Estimates, from a fitted model

compound | ML-estimated compression modulus [GPa]
Mn3O3.4Fe0.6: 142
LiZnMg2F7: 82
EuZnO3: 164
SrFe(GeSe3)2: 36.2
V2PO4: 129
Zn0.3Hg0.7Te [#216]: 43.2
In2SnSe4: 39.7
ZnSi2NiO6: 142
ordered Na0.5Li0.5InTeS: 30.4
Ni2Mo3C0.31N0.69: 343
BeAs: 87
SnO(IO3)2: 30.3
Al2In5P7: 75
AlSeSi: 35.3
La2Si4N6C: 158
Nd2InNi2: 68